Q: What does ML-DFT (r2SCAN) give for AgGdO2 (R-3m)?
A: The electron polaron binding is 85 meV.

Task: estimate the ML-DFT (r2SCAN) result for Y3Ag8B6 (Fmmm).
Answer: interband ε2 (1.5 eV) 18.2

Q: What does ML-DFT (r2SCAN) give for Vac_Ag⁰ in Ag2VO6As (C2/m)?
A: The change of the net moment by a vacancy is 0.854 μB.

Task: estimate the ML-DFT (r2SCAN) result for a neutral As vacancy in NiAu2As2 (P4/mmm) (As-rich).
Answer: change of net moment -0.01 μB

Task: estimate the ML-hybrid DFT (HSE06) result for Mo2CuTmO8 (P2/c) (remark: 4f levels left out).
Answer: predicted least direct gap 1.77 eV

Q: What does ML-DFT (r2SCAN) give for CuScGe (P4/mmm)?
A: The elastic constant (C12) is 70 GPa.

Q: What does ML-r2SCAN+rVV10 shifted to the HSE06 gap give for CeK2O3 (Cmcm)?
A: The refractive index at 589 nm (along c) is 1.89.

Q: What does ML-DFT (r2SCAN) give for Th2GaSb3S12 (P42/m)?
A: The density is 4.58 g/cm³.

Task: estimate the ML-r2SCAN with HSE06's shift result for glassy AlScZrON (21.5 at.% Al, 20.6 at.% Sc, 1.8 at.% Zr, 34.8 at.% O and 21.3 at.% N) (remark: a learned potential made the glass; this method failed a lab check).
Answer: refractive index at 633 nm 2.132

Task: estimate the ML-DFT (r2SCAN) result for Cd2HgPt3 (Cmmm).
Answer: Young's modulus 129 GPa

Task: estimate the ML-r2SCAN with spin–orbit coupling result for CuBaAsSe3 (Pbam).
Answer: conduction spin splitting 0.0 meV

Q: What does ML-r2SCAN+U give for Sn3ZnF8 (C222) (for T = 300 K)?
A: The heat capacity weighted anharmonic linewidth percent of frequency is 7.90.

Q: What does ML-r2SCAN+rVV10 give for SnIn4CaSe8 (R3m)?
A: The vibrational free energy (50 K) is 20.8 meV/atom.

Q: What does ML-DFT (r2SCAN) give for Au4Rh3PtGa4 (Imm2)?
A: The elastic constant (C11) is 235 GPa.

Q: What does ML-DFT (r2SCAN) give for InRuFeMn (F-43m)?
A: The interband ε2 (5 eV) is 7.26.

Task: estimate the ML-DFT (r2SCAN) result for a Ga4SiO8(20-1) slab (C2/m) (from the bulk band edges).
Answer: electron affinity 5.72 eV

Task: estimate the ML-DFT (r2SCAN) result for BiZn4Au3Ba2 (P-4m2).
Answer: daylight through a 10 nm film 24.4 %

Task: estimate the ML-DFT (r2SCAN) result for NiEuAs2 (Cmcm).
Answer: largest atomic moment 6.9 μB

Q: What does ML-r2SCAN+U give for CuMn2O5 (Cc)?
A: The elastic constant (C44) is 94.2 GPa.

Task: estimate the ML-DFT (r2SCAN) result for MnTbGe (Pnma) (remark: 4f moments left out).
Answer: magnetic moment 0.000 μB/atom

Q: What does ML-DFT (r2SCAN) give for AlAuEr (Cmmm)?
A: The elastic constant (C13) is 81 GPa.

Q: What does ML-DFT (r2SCAN) give for BaSc2Si4O12 (P-1)?
A: The minimum lattice thermal conductivity is 1.52 W/(m K).

Q: What does ML-DFT (r2SCAN) give for Mo2MgBeO8 (P-3m1)?
A: The strongest infrared line's intensity is 4345 km/mol.

Task: estimate the ML-r2SCAN+U shifted to the HSE06 gap result for Cs4AgTeO6 (C2).
Answer: predicted onset above band gap 0.040 eV